These calculated values have been blurred a little, so none is exact.

The approximate HSE06 hybrid DFT value of the pair binding energy for neutral defects (isolated defects minus complex) for a defect pair of In-site Ga and In-site Hf in cubic In$_2$O$_3$ is 0.16 eV.
The approximate r2SCAN+rVV10 with HSE06 band edges result for the conduction band offset E$_c$(SrH$_2$) − E$_c$(ZnS) of orthorhombic SrH$_2$(001) deposited on hexagonal ZnS(10$\bar{1}$0) [4H polytype] is about 0.08 eV.
For rhombohedral GeSb$_2$Te$_4$(0001)/tetragonal ZrO$_2$(101), the approximate r2SCAN+rVV10 ideal work of separation is 0.0 J/m^2.
The approximate HSE06 hybrid DFT functional places the pair binding energy for neutral defects (isolated defects minus complex) for a defect pair of H in an interstitial position and H in an interstitial position in zinc-blende GaAs at 3.38 eV.
We consider the Si–vacancy pair moving on the La sublattice in hexagonal La$_2$O$_3$ (-2 charge state) (remark: The lowest form's or the saddle's largest moves, in the smaller cell and then in HSE06, add up to over 0.8 Å, so HSE06's value is less sure), for which the approximate r2SCAN meta-GGA E$_m$ (3D, upper bound) is 3.66 eV.
As for Ti migration by the vacancy mechanism in HfO2 (P21/c, monoclinic, on Hf's site, paired with a vacancy of Hf, charge -4), the E$_m$ (3D, upper bound) with approximate r2SCAN meta-GGA comes out at 4.06 eV.
System: boron replacing germanium or silicon at the interface between the Ge layer and the Si$_{0.25}$Ge$_{0.75}$(001) substrate (2D concentration of 1.59×10¹⁴ atoms per cm²) (remark: the alloy is an ordered stand-in); functional: approximate HSE06 hybrid DFT; energy to transfer the dopant from the Si$_{0.25}$Ge$_{0.75}$ interior to the interface: 0.0 eV.
